Estimates for ideal, clean interfaces

Formula; Functional; Remark; Result
rhombohedral RbErO2(10-14) with a hexagonal Ti5Si3(10-10) overlayer; ML-r2SCAN+rVV10; this method failed a lab check: work of separation; ideal work of separation (W_sep) 1.67 J m-2
Fd-3m Si(110) on P6/mmm Li3N(10-10); ML-r2SCAN+rVV10; -; ideal work of separation (W_sep) 1.82 J m-2
Os(0001) coating on C49-type TiSi2(111); ML-r2SCAN+rVV10; this method has passed no lab check, and failed one on pairs that react; separation work 4.14 J m-2
cubic Cu3TaSe4(110) with a cubic SrPd2(100) overlayer; ML-r2SCAN+rVV10; this method failed a lab check: work of separation; ideal work of separation (W_sep) 1.71 J m-2
trigonal Ge2Sb2Te5(0001) with a C49 ZrSi2(010) overlayer; ML-r2SCAN+rVV10; this method failed a lab check: work of separation; ideal work of separation (W_sep) 1.65 J m-2
cubic PbTe(100) with a rhombohedral MgAl2Se4(0001) overlayer; ML-r2SCAN+rVV10; -; ideal work of separation (W_sep) 0.26 J m-2
tetragonal ZnSnAs2(100) with a tetragonal AlInAs2(001) [zincblende (100)] overlayer; ML-r2SCAN+rVV10; -; ideal work of separation (W_sep) 1.99 J m-2
hexagonal CdS(11-20) with a cubic Ir(100) overlayer; ML-r2SCAN+rVV10; this method failed a lab check: work of separation; ideal work of separation (W_sep) 2.08 J m-2
monoclinic Pt3Si(110) with a hexagonal Re(0001) overlayer; ML-r2SCAN+rVV10; -; ideal work of separation (W_sep) 4.67 J m-2
fcc Cu(110) with a cubic LaS(100) overlayer; ML-r2SCAN+rVV10; -; ideal work of separation (W_sep) 1.69 J m-2
orthorhombic BaCO3(101) with a cubic ScS(100) overlayer; ML-r2SCAN+rVV10; this method failed a lab check: work of separation; ideal work of separation (W_sep) 0.69 J m-2
tetragonal CuGaTe2(103) with an orthorhombic Mo2C(101) overlayer; ML-r2SCAN+rVV10; this method failed a lab check: work of separation; ideal work of separation (W_sep) 2.58 J m-2
fcc Pd(111) with a bcc Mo(110) overlayer; ML-r2SCAN+rVV10; -; ideal work of separation (W_sep) 5.1 J m-2
tetragonal GeO2(101) with an orthorhombic GeS(100) overlayer; ML-r2SCAN+rVV10; -; ideal work of separation (W_sep) 0.44 J m-2
P63/mmc Tb(10-11) on Fd-3m MgCu2(100); ML-r2SCAN+rVV10; -; ideal work of separation (W_sep) 2.78 J m-2
cubic TaN(100) with a WC-type MoP(10-11) overlayer; ML-r2SCAN+rVV10; -; ideal work of separation (W_sep) 3.31 J m-2
Mo(110) on SrVO3(110) (cubic perovskite structure); ML-r2SCAN+rVV10; this method has passed no lab check, and failed one on pairs that react; separation work 2.33 J m-2
cubic NaCl(100) with an oP10-CrB4(101) overlayer; ML-r2SCAN+rVV10; this method failed a lab check: work of separation; ideal work of separation (W_sep) 0.51 J m-2
Ag(111) on Si-ended RuSi(111) (caesium chloride structure); ML-r2SCAN+rVV10; this method has passed no lab check, and failed one on pairs that react; separation work 2.3 J m-2
P63/mmc Zr3Al3C5(0001) on P63/mmc ZrNi3(10-10); ML-r2SCAN+rVV10; -; ideal work of separation (W_sep) 3.43 J m-2
cubic LaMg2(111) with a CsCl-type PrCd(111) overlayer; ML-r2SCAN+rVV10; -; ideal work of separation (W_sep) 1.75 J m-2
Fd-3m LuIr2(111) on Fm-3m TaC(100); ML-r2SCAN+rVV10; -; ideal work of separation (W_sep) 3.27 J m-2
P63/mmc Nb2GaC(10-10) on Cmcm BaZnOS(110); ML-r2SCAN+rVV10; this method failed a lab check: work of separation; ideal work of separation (W_sep) 1.87 J m-2
hexagonal Re(10-10) with an orthorhombic NiGe(011) overlayer; ML-r2SCAN+rVV10; -; ideal work of separation (W_sep) 3.46 J m-2
tetragonal Ba2OTe(001) with a cuprite Cu2O(111) overlayer; ML-r2SCAN+rVV10; -; ideal work of separation (W_sep) 0.99 J m-2
Cmce Ga(100) on P4/mmm FePt(001); ML-r2SCAN+rVV10; -; ideal work of separation (W_sep) 3.85 J m-2
cubic MgPd(110) with a cubic ScPt3(110) overlayer; ML-r2SCAN+rVV10; -; ideal work of separation (W_sep) 3.5 J m-2
Pm-3m TmMg(100) on I-42m NiSi3P4(100); ML-r2SCAN+rVV10; this method failed a lab check: work of separation; ideal work of separation (W_sep) 3.62 J m-2
cubic Ag2O(110) with a cubic antiperovskite Ca3PN(110) overlayer; ML-r2SCAN+rVV10; -; ideal work of separation (W_sep) 2.35 J m-2
tetragonal Sr4P2O(110) with an orthorhombic NiGe(011) overlayer; ML-r2SCAN+rVV10; this method failed a lab check: work of separation; ideal work of separation (W_sep) 1.05 J m-2
Cd(0001) coating on SrF2(110); ML-r2SCAN+rVV10; this method failed a lab check: a work of adhesion's change between two substrates; separation work 0.34 J m-2
γ′-Cu3Al(100) with a B2 HoRh(110) overlayer; ML-r2SCAN+rVV10; -; ideal work of separation (W_sep) 2.91 J m-2